crystal; symmetry; system; theory; IP [eV]
tetragonal AuCsO (301) surface; I4/mmm; from the bulk band edges; ML-hybrid DFT (HSE06); 4.00
tetragonal Sn2TiO6 (101) surface; P4_2/mnm; from the bulk band edges; ML-DFT (r2SCAN); 7.60
K2SrMgBi2; Pmc21; (210) surface, from the bulk band edges; ML-r²SCAN+rVV10; 3.09
triclinic TiAs2O7 (110) surface; P-1; from the bulk band edges; ML-hybrid DFT (HSE06); 10.45